Estimates, from a fitted model

# ML-estimated volume per atom [Å³]; ML-estimated formation enthalpy [eV/atom]
Sr$_{3}$Sc$_{2}$UO$_{9}$ is 14.13 -3.6
ThGe$_{2}$ is 22.9 -0.62
UMn4Ga8 is 15.68 -0.27
PrPo is 33.6 -1.5
CuU$_{3}$O$_{7}$H$_{8}$ is 9.78 -1.8
KUWH$_{3}$O$_{8}$ is 13.96 -2.2